At the ML-r²SCAN level, the aluminum–iron anti-site defect pair in hercynite (FeAl2O4) (charge: 0) shows an energy to exchange two nearby atoms of 1.27 eV. At the ML-r²SCAN+rVV10 level, S and Tl on each other's sites in TlAuS (C2/m) (charge: 0) shows an energy to exchange two nearby atoms of 2.42 eV.